# A fitted model's guesses for possibly hypothetical materials

Task: estimate the ML-r2SCAN+U result for CoO₈PbSe₂ in Aem2.
Answer: K_0 56 GPa